Surrogate-model predictions for possibly hypothetical materials (not first-principles results):

| formula | space group | theory | elastic modulus [GPa] |
|---|---|---|---|
| triclinic As6 Bi3 Cs2 K1 La4 Sr2 | #2 | ML-r2SCAN+rVV10 | 40 |